Formula & Functional & Remark & CBO (Ba2ZnAs2 − GdScO3) [eV] \\
\hline
orthorhombic Ba2ZnAs2 (110) on perovskite GdScO3 (100), fit 2 & ML-r2SCAN+rVV10 with HSE06 band edges & 4f levels left out & -1.51 \\